At the ML-r²SCAN level, orthorhombic Pt$_{3}$Rb$_{2}$Se$_{2}$S$_{2}$ [No. 59] shows an electronic permittivity by r2SCAN of 6.64. According to ML-HSE, tetragonal Be$_{4}$Te$_{3}$Se [No. 115] has an electronic permittivity of 6.44. At the ML-r²SCAN level, orthorhombic CsTlF$_{4}$ [No. 62] shows an electronic permittivity by r2SCAN of 2.51. According to ML-HSE, monoclinic Ca$_{3}$TaO$_{9}$ [No. 9] has an electronic permittivity of 3.17. According to ML-r2SCAN and r2SCAN+rVV10, N6H12Cl2GeSe2 [Cmc21] has an electronic permittivity of 3.55. At the ML-HSE level, orthorhombic CoFr$_{2}$S$_{2}$ [No. 72] shows an electronic permittivity of 4.15. According to ML-HSE, rhombohedral Ga$_{2}$Te$_{3}$ [No. 148] has an electronic permittivity of 8.8. According to ML-r2SCAN+U and HSE06, KLiMnAs6O11 [P-1] has an electronic permittivity of 3.23. According to ML-r2SCAN and PBEsol+U, monoclinic Cu$_{2}$BiSbS$_{4}$ [No. 6] has an electronic permittivity of 14.4. At the ML-r²SCAN level, monoclinic Ga$_{2}$Sr$_{3}$O$_{6}$ [No. 15] shows an electronic permittivity by r2SCAN of 3.28. According to ML-PBEsol+U, rhombohedral MnNiY$_{2}$O$_{6}$ [No. 148] has an electronic permittivity of 6.85. At the ML-HSE level, triclinic Ba$_{16}$Te$_{7}$SeO$_{40}$ [No. 2] shows an electronic permittivity of 3.55.